Machine-learning estimates for real and hypothetical materials (not calculations).

We ran ML-r2SCAN+U on the (001) CoAs2O6 surface (P4_2/mnm, No. 136) (from the bulk band edges) and found that its valence band maximum below the vacuum level is 6.5 eV.
We ran ML-DFT-r2SCAN on the (100) AgNi3B surface (Pm-3m, No. 221) and found that its r2SCAN-calculated hydrogen adsorption energy ΔE_H is -0.6 eV.
We ran ML-DFT-r2SCAN on 77.3SiO2·12.3B2O3·10.4P2O5 glass (remark: a learned potential made the glass) and found that its static dielectric constant is 3.9.
When an isolated Sb solute atom in fcc Ag is calculated with ML-DFT-r2SCAN, the solution energy relative to the elemental solute is 0.2 eV.
When amorphous Sb85Ti15 oxynitride with 30% N is calculated with an ML model of a learned potential, the volumetric mass density is 5.1 g/cc.
We ran ML-DD-RSH-CAM with spin-orbit coupling on CsAgF2 (R-3m, No. 166) and found that its estimated energy gap is 7.2 eV.
When Rb5Na2AlAg2H12 (P2_1, No. 4) is calculated with ML-DFT-r2SCAN, the effective mass of electrons is 0.8 m_e.
When a germanium-on-cadmium antisite defect (Ge(Cd)) in ordered CdGe0.5Si0.5As2 (I-4, No. 82) is calculated with ML-DFT-HSE06 (remark: further charges may be stable), the ε(+/0) − Ev is 0.8 eV.
When NbAs(001) [I4_1md] deposited on BeSiN2(100) [Pna2_1] is calculated with ML-r2SCAN+rVV10 with HSE06 band edges (remark: this method failed a lab check), the electron injection barrier is 3.4 eV.
We ran ML-DFT-r2SCAN on Zr2Si on AlP(001) and found that its specific interfacial energy is 0.5 J/m^2.
When bilayer Ni2SbTe2 is calculated with ML-r2SCAN+rVV10 (remark: this method failed a lab check), the work of separation W_sep is 0.42 J/m^2.
When MgF2 (I-42d, No. 122) is calculated with ML-DFT-r2SCAN, the bulk modulus B0 is 27 GPa.
We ran ML-DFT-r2SCAN on Ge(110) contacted by Au3Zn and found that its specific interfacial energy is 0.6 J/m^2.
We ran ML-r2SCAN with hybrid band edges on an a-Sc0.6Tb0.4O1.5/GaN stack (remark: a learned potential made the glass; this method failed a lab check; 4f levels left out) and found that its conduction-band offset ΔEc (Sc0.6Tb0.4O1.5 minus GaN) is 1.6 eV.
When a tellurium-on-calcium antisite defect (Te(Ca)) in Ca3MgTe2O2 (P2_12_12, No. 18) (growth conditions giving the lowest defect formation energy) is calculated with ML-r2SCAN+rVV10 with HSE06 band edges (remark: further charges may be stable), the midgap formation energy is 2.4 eV.
We ran ML-DFT-r2SCAN on Ba3Ti6Te10Se5 (R3m, No. 160) and found that its G-modulus is 16 GPa.
When SrAuSb (P-6m2, No. 187) is calculated with ML-r2SCAN+rVV10, the G-modulus is 29 GPa.
When an isolated Cu solute atom in Ru (I-43m, No. 217) is calculated with ML-DFT-r2SCAN, the solution energy relative to the elemental solute is 0.8 eV.
When Y7MgBi7O14F16 (C2/m, No. 12) is calculated with ML-r2SCAN and HSE06, the static dielectric constant ε0 is 22.
When the (01-15) ScRu6As4 surface (R3, No. 146) is calculated with ML-DFT-r2SCAN, the surface energy per unit area is 1.6 J/m^2.
When BaAgScTe3 (Cmcm) is calculated with ML-DFT-HSE06, the estimated energy gap is 1.0 eV.
When GaTaPd6 (P1, No. 1) is calculated with ML-DFT-PBEsol, the bulk modulus B0 is 206 GPa.
We ran ML-DFT-r2SCAN on Ti6Fe7Zr16 (Fm-3m, No. 225) and found that its free-carrier plasma frequency is 1.8 eV.
When Pb7MnSn8Te16 (Cm) is calculated with ML-DFT-r2SCAN, the mh* is 0.23 m_e.